The numbers that follow are not calculations or measurements: all are machine-learned estimates of what the specified method would give. Some random noise has been added.

The ML-r2SCAN data give the segregation energy (final minus initial energy as the dopant leaves the semiconductor interior for the best interface site) for the Al-on-Si substitution at the buried interface of Ba-covered SiGe(110) (remark: an idealized interface) as about -0.6 eV.
The ML-r2SCAN+rVV10 result for the relaxed separation work of Au(001) in contact with Hf-ended SrHfO3(101) (orthorhombic perovskite structure) across an interface containing B at 1.12 monolayer coverage (remark: this method failed a lab check: a work of adhesion's change between two substrates) is 1.8 J/m2.
With exchange and correlation described by ML-HSE06, the neutral-pair binding energy (positive when the pair is more stable than its separate neutral parts) for a pair of adjacent defects in silicon comprising Hf occupying one Si site and the Se-on-Si substitution is 1.4 eV.
In the case of bulk 2H-MoS2 with the S interstitial sitting right next to interstitial Pd, the binding energy (neutral pair relative to its separate neutral parts, positive if bound) from ML-HSE06 is 0.9 eV.
The short answer is that the ML-HSE06 binding energy (separated minus paired, all defects neutral) for the Te_P substitutional defect and Ba occupying one In site in adjacent positions in the InP (F-43m) lattice is 1.52 eV.
The ML-HSE06 data give the neutral-state binding energy for the first-neighbour pair formed by the Pd-on-Ge substitution and one Ag atom in an interstitial position in SiGe (F-43m) as 1.31 eV.
We consider an interface between Rh and Si(001) containing Mg on a host lattice site (remark: an idealized interface), for which the ML-r2SCAN segregation energy (negative when the best interface site is more stable than a site inside the semiconductor) is -2.65 eV.
For the 1NN complex of substitutional Au with a single Cu interstitial in germanium, the pairing energy (isolated neutral defects minus neutral pair, positive if bound) expected from ML-HSE06 is 0.9 eV.
What does ML-HSE06 give for the incremental interstitial binding energy of a vacant site bordered by three Sn in substitutional positions in silicon after capturing an extra Hf atom between lattice sites (remark: all defects neutral)? about 1.7 eV.
If you need the interfacial work of separation (both surfaces relaxed, impurity retained by the one that binds it more strongly) for the Au(001)/HfSiO4(100) (zircon structure) stack with Mg at a dose of 1.0e15 cm^-2 between the layers (remark: not checked against measurements), ML-r2SCAN gives 1.1 J/m2.
